ML-r²SCAN gives Nb3Cu2Tl2 (I4/mmm, No. 139) an enthalpy of formation of 0.10 eV/atom. ML-r²SCAN predicts that Ni30OsSi9 (P-62m, No. 189) has an enthalpy of formation of -0.35 eV/atom. ML-r²SCAN gives LaSi2 on CdTe(110) an interfacial energy of -0.48 J m⁻². an ML model of a learned potential predicts that a-S34Te33Ge27Ga6 has a density of 4.22 g/cm^3. ML-r²SCAN predicts that the (001) face of TlBaVS4 (P2_1/m, No. 11) has an ionization potential of 5.50 eV. ML-r2SCAN+rVV10 gives SnF3 (P-42m, No. 111) a conduction-band effective mass of 0.81 m_0. ML-r²SCAN predicts that the (10-11) face of Mg3Ge2 (P-3m1, No. 164) has a WF of 3.46 eV. ML-r2SCAN with HSE06 band edges predicts that Ho replacing Gd in Gd2ZnTiO6 (Cc, No. 9) (growth conditions giving the lowest defect formation energy) (remark: further charges may be stable) has a defect formation energy at mid-gap of 0.22 eV.